Output of a DFT surrogate for materials that may not exist (not simulated directly)

formula  space group  system  method  remark  result
Cs2KRbSe2  #63  -  ML-r2SCAN+rVV10  -  formation energy from the elements -1.29 eV/atom
C-type Lu2O3  -  Mg on the Lu site, at the allowed chemical potentials that minimize its formation energy  ML-r2SCAN with HSE06 band edges  further charges may be stable  defect formation energy with EF halfway between the VBM and CBM 0.35 eV
Na2Si7C9O32  #149  -  ML-r2SCAN  -  electronic dielectric permittivity εel (r2SCAN meta-GGA) 2.29
BaCdF4  #140  -  ML-r2SCAN+U+rVV10  -  bulk modulus B 74 GPa
NdTaO4  #23  -  ML-r2SCAN  4f levels left out  predicted VBM–CBM gap 4.62 eV
PuPtS2Cl10  P-3m1  -  ML-r2SCAN+rVV10  -  mh* 10.3 m_e
VN on amorphous HfO2 with 4.5 O/nm² between them  -  -  ML-r2SCAN  a learned potential made the glass; this method failed a lab check  effective metal work function 5.26 eV
Ca3MnFeNi6Pt9  #191  -  ML-r2SCAN  -  predicted VBM–CBM gap 0.00 eV
RbTlTiS3  #12  -  ML-r2SCAN+rVV10  -  shear elastic modulus 8.7 GPa
Hf16Sc8RuRh7  #12  -  ML-r2SCAN  -  predicted VBM–CBM gap 0.00 eV
Sr3V2O8  #64  neutral vacant O site, in the oxygen-rich limit  ML-r2SCAN  -  E_form 5.54 eV
Mg6Zr10Ga3Te3S2  #215  (100)-oriented surface  ML-r2SCAN  -  workfunction 3.51 eV
Mn15Ni16Mo  #225  -  ML-r2SCAN  -  predicted VBM–CBM gap 0.00 eV
K12Mn3FePb3Br26  #2  -  ML-r2SCAN+U+rVV10  -  predicted VBM–CBM gap 2.46 eV
1L-WSi2N4 on a NbN(100) electrode  -  -  ML-r2SCAN+rVV10 with HSE06 band edges  this method failed a lab check  n-type Schottky barrier 0.07 eV
Sr4La28Ge7Bi16Te  #82  -  ML-r2SCAN  -  shear elastic modulus 28.2 GPa
PbAlO2  R-3m  (10-11) surface  ML-r2SCAN+rVV10  -  E_surf 1.13 J/m²
BeZn2Hg12PbSe16  #12  -  ML-r2SCAN+rVV10  -  shear elastic modulus 13.8 GPa
non-crystalline Si0.7La0.25Ca0.05O1.282N0.362  -  -  ML-r2SCAN  a learned potential made the glass  total dielectric constant (electronic + ionic) 10.7
CuMg(SO4)2  #14  -  ML-r2SCAN+U  -  mh* 6.7 m_e
AuIn2 deposited on O-terminated diamond(111)  -  -  ML-r2SCAN with HSE06 band edges  this method failed a lab check  n-type Schottky barrier 4.13 eV
Tl4CeY3S8  #166  -  ML-r2SCAN+rVV10  -  electron effective mass m* 1.67 m_e
Sc2GaAl3  Pmm2  (001) surface  ML-r2SCAN  -  E_surf 1.43 J/m²
a-Co57Nb14B29  -  -  ML-r2SCAN  a learned potential made the glass; the modulus is about 15% above a fully relaxed glass's  elastic modulus 208 GPa
(H3O)HSO4  #14  -  ML-HSE06  -  formation energy from the elements -1.17 eV/atom
CaNi6O7  P-3m1  (01-13) surface  ML-r2SCAN+U  -  E_surf 1.11 J/m²
AgCu2TaSe4  #111  (001)-oriented surface  ML-r2SCAN  -  ionisation energy 4.29 eV
Cs3AsS4  #62  (001)-oriented surface, from the bulk band edges  ML-r2SCAN+rVV10  -  ionisation energy 4.39 eV
ScMo6Al5  #83  -  ML-r2SCAN  -  formation energy from the elements -0.21 eV/atom
Mn3FeGe3  #8  -  ML-r2SCAN  without LO-TO splitting  top zone-centre optical mode 302 cm⁻¹
Ti10In3W6O36  #123  -  ML-r2SCAN+rVV10  -  formation energy from the elements -2.72 eV/atom
amorphous Zr0.7Ge0.3O2 on Ge  -  -  ML-r2SCAN with hybrid band edges  a learned potential made the glass; this method failed a lab check  CBO (insulator relative to the semiconductor) 2.17 eV